Rough figures, taken from calculations and perturbed at random

Formula; Case; Functional; Binding energy of the -3 complex [eV]
polar orthorhombic HfO2; one Ti atom in place of a host Hf atom in the first coordination shell of Y occupying one Hf site; approximate HSE06; -0.12